Calculated results with some random noise added

garnet Y3Al5O12, interstitial Br atom, q = +1; approximate r2SCAN; migration barrier (in all three dimensions): 0.94 eV
hafnon, HfSiO4, interstitial Ta atoms with charge +2, unpaired electrons: 1; approximate HSE06; migration energy (along [0 0 1]): 0.43 eV
ZnSe, substitutional Cu on the Zn sublattice diffusing with a Zn vacancy [-3], zinc-blende; approximate HSE06 (remark: The guest and the vacancy have formal charges of one sign, so they may repel, and be kept together only by the definition); migration enthalpy (in all three dimensions): 1.77 eV
anatase TiO2, Ru_i [+4], unpaired electrons: 2; approximate r2SCAN; activation energy for migration (in all three dimensions): 1.52 eV
Si2N2O [Cmc21], He on interstitial sites in charge state 0, orthorhombic; approximate r2SCAN; migration barrier (along [0 0 1]): 0.06 eV
θ-Al2O3, diffusing Ni interstitials [0]; approximate r2SCAN; kinetic barrier to long-range diffusion (along [0 1 0]): 0.13 eV
HfZrO4 [Pc], migration of interstitial N, ordered ferroelectric, charge +3; approximate r2SCAN; kinetic barrier to long-range diffusion (along [1 -1 0]): 1.11 eV
bulk hexagonal BN, mobile interstitial Au [+1]; approximate HSE06; rate-limiting migration barrier (within the (0 0 1) plane): 0.62 eV
AlN [P63mc], interstitial Co diffusion, wurtzite, charge +1, unpaired electrons: 2; approximate HSE06; long-range migration barrier (within the (0 0 1) plane): 2.05 eV
AlAs [F-43m], Ca hopping via vacancies, zinc-blende, on Al's site, paired with a vacancy of Al, charge -4; approximate HSE06 (remark: The guest and the vacancy have formal charges of one sign, so they may repel, and be kept together only by the definition; In r2SCAN a form with the empty site further from the guest, or the host further rearranged, lies up to 0.1 eV below the lowest compact form; The r2SCAN search in 216 sites also met a path whose top is at only about 1.5 eV); kinetic barrier to long-range diffusion (in all three dimensions): 1.53 eV
GaN [P63mc], Sb migration by the interstitial mechanism, wurtzite, charge -1; approximate r2SCAN (remark: In r2SCAN a form with the displaced host atom further from the guest, or the host further rearranged, lies up to 0.3 eV below the lowest compact form); rate-limiting migration barrier (within the (0 0 1) plane): 2.18 eV
GeO2 [P3121], interstitially diffusing Zr [+2], α-quartz; approximate HSE06 (remark: At the highest saddle the closed shell isn't the lowest electronic state); hopping barrier for long-range diffusion (along [0 0 1]): 2.84 eV